Crystal, Symmetry, Method, "Isotopically pure average lattice thermal conductivity at 300 K (r2SCAN, BTE) [W m-1 K-1]"
indium selenide (In7Se10), R32, ML-r2SCAN meta-GGA, 0.9
copper gallium telluride (CuGa3Te4), P6_3mc, ML-r2SCAN+rVV10, 11